Estimates for ideal, clean interfaces

Formula, Method, Work of separation [J/m²]
film of P3̄m1 PtSe₂ (0001) on Fd3̄m LaMg₂ (111), ML-predicted r2SCAN+rVV10, 2